These calculated values have been blurred a little, so none is exact.

This section concerns TiGe2 on GaN(10-10) (remark: this method failed its lab check), whose hole barrier in approximate r2SCAN with HSE06 band edges is 3.19 eV.
When the cubic La (100)/triclinic HfZrO$_4$ (001) [baddeleyite (001)] contact (remark: this method failed a lab check: a barrier's change between two metals on one substrate) is treated with approximate r2SCAN+rVV10 with HSE06 band edges, the hole barrier is 4.58 eV.
Going by approximate r2SCAN with HSE06 band edges, the hole barrier for SiGe (110) contacted by YRh (remark: this method failed its lab check) should be about 0.5 eV.
Question: For P4/mmm FePt(001) on Fd-3m MgAl2O4(110) (remark: this method failed a lab check: a barrier's change between two metals on one substrate), what is the hole barrier in approximate r2SCAN+rVV10 with HSE06 band edges? Answer: 4.04 eV.
With the approximate r2SCAN with HSE06 band edges functional, the hole barrier for Ge (100) contacted by Zr works out to about 0.40 eV.
Our approximate r2SCAN with HSE06 band edges estimate of the hole barrier for the HfRu–a-Al$_2$O$_3$ interface (remark: a learned potential made the glass; doubtful) is 4.80 eV.
Checked the approximate r2SCAN+rVV10 with HSE06 band edges hole barrier for Pnma Nb2C(100) on Cmcm BaCu4S3(010) (remark: this method failed a lab check: a barrier's change between two metals on one substrate) and got about 1.3 eV.
[approximate r2SCAN with HSE06 band edges] The hole barrier for β-Ga$_2$O$_3$ (100) contacted by TaMoN (remark: this method failed its lab check) is 3.3 eV.
We consider the cubic VN (100)/trigonal Te (10$\bar{1}$0) contact (remark: this method failed a lab check: a barrier's change between two metals on one substrate), for which the approximate r2SCAN+rVV10 with HSE06 band edges hole barrier is about -0.36 eV.
Next is Cmcm TiSi2(001) on I-42d CuInSe2(110) (remark: this method failed a lab check: a barrier's change between two metals on one substrate), where approximate r2SCAN+rVV10 with HSE06 band edges puts the hole barrier at 1.4 eV.
The predicted hole barrier for CrGe on CdTe(001) (remark: this method failed a lab check: a barrier's change between two contacts on one III–V crystal; this method failed a lab check: a barrier's change between two nitrides or other such compounds on Si or Ge), using approximate r2SCAN with HSE06 band edges, is about 0.45 eV.
Turning to monolayer BiOCl/Pd (111) (remark: this method failed a lab check: a barrier's change between two contacts, against spectra), the approximate r2SCAN+rVV10 with HSE06 band edges hole barrier amounts to 3.55 eV.
With exchange and correlation described by approximate r2SCAN+rVV10 with HSE06 band edges, the hole barrier for the NaCl-type TbTe (100)/cubic AgCl (100) contact (remark: this method failed a lab check: a barrier's change between two metals on one substrate; 4f levels left out) is 2.0 eV.
The approximate r2SCAN with HSE06 band edges value of the hole barrier for AlAs (001) contacted by GdB$_2$ (remark: this method failed its lab check; 4f levels left out) is about 0.9 eV.
The approximate r2SCAN+rVV10 with HSE06 band edges data give the hole barrier for the hexagonal Hf (10$\bar{1}$1)/brownmillerite Ba$_2$In$_2$O$_5$ (100) contact (remark: this method failed a lab check: a barrier's change between two metals on one substrate) as 2.12 eV.
Approximate r2SCAN with HSE06 band edges puts the hole barrier for AlN (0001) contacted by Ho (remark: this method failed its lab check; 4f levels left out) at 4.15 eV.
We consider CoAs on Si(111) (remark: this method failed its lab check), for which the approximate r2SCAN with HSE06 band edges hole barrier is about 1.09 eV.
Q: What is the approximate r2SCAN with HSE06 band edges hole barrier for the W$_3$Bi–a-Al$_2$O$_3$ interface (remark: a learned potential made the glass; doubtful)? A: 4.03 eV.
